Output of a DFT surrogate (not simulated directly):

ML-r²SCAN run on Sr2Ge2As2OF2 in I4/mmm, (103) surface finished: specific surface energy = 0.57 J m⁻²
ML-r²SCAN+rVV10 run on Os(0001)/Zr-terminated SrZrO3(101) (orthorhombic perovskite type) interface (remark: this method failed a lab check) finished: ideal work of separation (W_sep) = 1.61 J m⁻²